Output of a DFT surrogate for materials that may not exist:

ML-r2SCAN with HSE06's shift gives melt-quenched amorphous (SnO$_2$)$_{0.59}$(SiO$_2$)$_{0.24}$(GeO$_2$)$_{0.17}$ (remark: a learned potential made the glass; this method failed a lab check) an estimated optical band gap (Tauc) of 3.0 eV.
ML-r2SCAN with HSE06's shift predicts that melt-quenched amorphous (La$_2$O$_3$)$_{0.375}$(TiO$_2$)$_{0.529}$(Al$_2$O$_3$)$_{0.096}$ (remark: a learned potential made the glass; this method failed a lab check) has an estimated optical band gap (Tauc) of 4.7 eV.
ML-r2SCAN with HSE06's shift predicts that amorphous Sb43As37Se20 (remark: a learned potential made the glass; this method failed a lab check) has an estimated optical band gap (Tauc) of 0.4 eV.
ML-r2SCAN with HSE06's shift gives melt-quenched amorphous (La$_2$O$_3$)$_{0.786}$(ZrO$_2$)$_{0.214}$ (remark: a learned potential made the glass; this method failed a lab check) an estimated optical band gap (Tauc) of 5.0 eV.